Machine-learning estimates, not calculations

crystal, functional, remark, work per unit area to separate the interface into two free surfaces [J/m2]
V3S(101) (I-42m) deposited on ZnSnAs2(110) (I-42d), ML-estimated r2SCAN+rVV10, this method failed a lab check: work of separation, 2.3
Te(10-10) (P3121) deposited on ZnSnO3(11-20) (R3c), ML-estimated r2SCAN+rVV10, -, 0.5
LaNi2(111) (Fd-3m) deposited on BN(111)B (F-43m), ML-estimated r2SCAN+rVV10, this method failed a lab check: work of separation, 3.9
YNi2(111) (Fd-3m) deposited on Bi2Te3(0001) (R-3m), ML-estimated r2SCAN+rVV10, this method failed a lab check: work of separation, 1.9